formula  space group  functional  rigidity modulus [GPa]
Ti5Co8Ni2Sc5  I4/mmm, no. 139  ML-r²SCAN  74
MgCo11O16  P2/m  ML-r2SCAN+U  88
GaHgTeSe  P-1  ML-r2SCAN+rVV10  12.6
W6TcSi2  I4/mmm, no. 139  ML-r²SCAN  155
CsLa(TeO3)2  P-3m1, no. 164  ML-r2SCAN+rVV10  13.2
CdGa4Sb4S  R3m, no. 160  ML-r2SCAN+rVV10  31.5
UBe4Te3O16  P1, no. 1  ML-GGA-PBEsol  74
SrLa2Re4O12  Pm, no. 6  ML-r²SCAN  81